Q: What does an ML model of a dielectric-dependent hybrid + SOC give for β-AlGaO3/β-Al0.5In0.5GaO3 on β-Al0.5In0.25Ga1.25O3(010) (remark: this method failed a lab check)?
A: The valence band step from the second layer to the first layer is -0.21 eV.

Task: estimate the ML-HSE result for amorphous Sb$_{0.25}$Te$_{0.15}$Se$_{0.6}$ (remark: a learned potential made the glass).
Answer: estimated electronic band gap ignoring tail states 1.32 eV

Q: What does ML-r2SCAN+rVV10 with HSE06 band edges give for a W-site vacancy in WMoSe$_4$ (space group No. 148) (in the growth limit that most favours this defect) (remark: further charges may be stable)?
A: The midgap formation energy is 3.27 eV.

Task: estimate the ML-r²SCAN result for Sc6AgAl5 (space group Cmmm).
Answer: bulk modulus K 82 GPa

Task: estimate the ML-r2SCAN+rVV10 result for monolayer BiOBr on Zr(10-10).
Answer: unrelaxed work of separation W$_{sep}$ 1.24 J/m²

Q: What does ML-r2SCAN+U give for Sm2VFe3O10 (space group Pnma)?
A: The m$_h$ is 3.06 m_e.

Q: What does ML-evGW0 give for BeCd$_4$IrO$_8$ (space group No. 15)?
A: The estimated band-gap energy is 1.43 eV.

Task: estimate the ML-HSE result for the (001) surface of Na2MnF4 (space group I4/mmm) (from the bulk band edges).
Answer: valence band maximum below the vacuum level 5.40 eV

Task: estimate the ML-r²SCAN result for LaSc$_2$Co$_2$Pd$_{14}$ (space group No. 166).
Answer: estimated band-gap energy 0.00 eV

Q: What does ML-r2SCAN with HSE06's shift give for amorphous Si$_{0.83}$Ti$_{0.08}$Na$_{0.09}$O$_{1.865}$ (remark: a learned potential made the glass; this method failed a lab check)?
A: The estimated Tauc gap energy E$_T$ is 4.91 eV.

Q: What does ML-r²SCAN give for Zn$_3$Os on an a-ZrO$_2$ substrate (remark: a learned potential made the glass; this method failed a lab check)?
A: The effective work function is 3.84 eV.

Task: estimate the ML-r2SCAN+rVV10 with HSE06 band edges result for F on the Te site in Zn$_2$P$_2$Te$_6$ (space group No. 12) (in the growth limit that most favours this defect) (remark: further charges may be stable).
Answer: midgap formation energy 1.00 eV

Q: What does ML-r2SCAN with HSE06 band edges give for a Rh$_2$Si/GaN(000$\bar{1}$) Schottky contact (remark: this method failed a lab check)?
A: The n-type Schottky barrier height is 1.05 eV.

Q: What does ML-r²SCAN give for GeSnS$_4$ (space group No. 82) (for T = 300 K)?
A: The monoisotopic lattice thermal conductivity is 4.1 W/m-K.

Q: What does ML-r²SCAN give for Zr$_{10}$Si$_3$Sb$_3$ (space group No. 189)?
A: The E$_f$ is -0.82 eV per atom.

Q: What does ML-r²SCAN give for the (101) face of Cs$_3$Rb$_2$Br$_3$Cl$_2$ (space group No. 141)?
A: The valence band maximum below the vacuum level is 5.66 eV.